# Output of a DFT surrogate for real and hypothetical materials (not calculations)

Compound	Space group	System	Theory	Result
SrSnHg10Te12	No. 12	at 300 K	ML-r2SCAN+rVV10	isochoric heat capacity 1.2 MJ/(m³ K)
TcCa2Ni3H9	P-3m1	-	ML-DFT (PBEsol)	volume 8.5 Å³/atom